Machine-learning estimates, not calculations

Nb3Ge(100) grown on cubic TaN(100) was studied in ML-estimated r2SCAN+rVV10, where its work of separation equals 3.1 J/m². Re(0001) in contact with KCl(001) was studied in ML-estimated r2SCAN+rVV10 (remark: this method failed a lab check: a work of adhesion's change between two substrates), where its work of separation equals 0.4 J/m². Within ML-estimated r2SCAN+rVV10, HfB2(10-11) grown on NdZn(111) is found to have a work of separation of 2.8 J/m². Within ML-estimated r2SCAN+rVV10, Pb(001) in contact with LaScO3(010) (remark: this method failed a lab check: a work of adhesion's change between two substrates) is found to have a work of separation of 1 J/m². Pd7Se4(010) grown on FePt(001) was studied in ML-estimated r2SCAN+rVV10, where its work of separation equals 3.2 J/m². Within ML-estimated r2SCAN+rVV10, LaGa2(10-12) grown on NaMgAs(101) (remark: this method failed a lab check: work of separation) is found to have a work of separation of 1.4 J/m². RhTe(10-10) grown on ZnSnP2(110) was studied in ML-estimated r2SCAN+rVV10 (remark: this method failed a lab check: work of separation), where its work of separation equals 1.3 J/m². ErAs(100) grown on LaMg(110) was studied in ML-estimated r2SCAN+rVV10, where its work of separation equals 1.5 J/m². CdAs2O6(10-10) grown on SiO2(001) [I-42d] was studied in ML-estimated r2SCAN+rVV10, where its work of separation equals 2.8 J/m². I-42d CuAlSe2(110) on P42/mnm CoF2(100) was studied in ML-estimated r2SCAN+rVV10, where its work of separation equals 0.8 J/m². tetragonal MoO2(100) grown on SrIn2P2(0001) was studied in ML-estimated r2SCAN+rVV10 (remark: this method failed a lab check: work of separation), where its work of separation equals 1.4 J/m². MgB2(10-11) grown on PdCu3(111) was studied in ML-estimated r2SCAN+rVV10, where its work of separation equals 3.1 J/m². Within ML-estimated r2SCAN+rVV10, Ni2Si(100) grown on Fe(110) is found to have a work of separation of 4.2 J/m². Within ML-estimated r2SCAN+rVV10, Sb(0001) in contact with WC-terminated W2C(110) (remark: this method has passed no lab check, and failed one on pairs that react) is found to have a work of separation of 2.1 J/m². Within ML-estimated r2SCAN+rVV10, I41md NbAs(001) on Fd-3m MgSc2S4(100) (remark: this method failed a lab check: work of separation) is found to have a work of separation of 2 J/m². Within ML-estimated r2SCAN+rVV10, Ti(0001) grown on GaP(111)B (remark: this method failed a lab check: work of separation) is found to have a work of separation of 3.8 J/m².